These notes report only estimates from a machine-learned model of what the named methods would give, not calculations or measurements. Some random noise has been added.

Estimated neutral-pair binding energy for a single W atom replacing Y and Ge on the Y sublattice in adjacent positions in the bixbyite Y2O3 lattice (surrogate HSE06): 1.34 eV.
The surrogate HSE06 value of the pair stabilization energy (energy saved by combining two neutral defects into a neutral complex) for the 1NN complex of Sr occupying one Si site with one H atom in an interstitial position in silicon is 2.7 eV.
In this work, the relaxed work of separation (cost per unit area of detaching the film, with the impurity on the more favourable face) for an interface holding Mg at a coverage of 0.19 ML between Pt3Sn(111) and rutile-type MgF2(101) (remark: this method failed a lab check: a work of adhesion's change between two substrates) at the surrogate r2SCAN+rVV10 level is 1.0 J/m².
Here the attachment energy (one extra neutral interstitial joining a neutral cluster, positive if bound) for an interstitial Cu atom attached to a cluster of four Al substituted next to a vacancy in Ge is given by surrogate HSE06 as 2.0 eV.
Note on the 1NN complex of an interstitial Sc atom with Ga substituting for Si in 4H-SiC (remark: all defects neutral): pair binding energy with surrogate HSE06 is 3.9 eV.
Based on surrogate HSE06, the complex binding energy (sum of the two neutral formation energies minus that of the neutral pair) for a complex of As substituting for N and an interstitial Ti atom at nearest-neighbour separation in β-Si3N4 is estimated at 0.31 eV.
Checked the surrogate HSE06 pairing energy (isolated neutral defects minus neutral pair, positive if bound) for the defect formed when an empty O lattice site captures the Cl_i defect in θ-Al2O3 and got 9.83 eV.
For reference, the surrogate HSE06 trap binding energy (last interstitial only, all species neutral, positive if trapped) for a dopant-vacancy complex of composition Mg2V in germanium after capturing one Fe atom in an interstitial position is 1.6 eV.
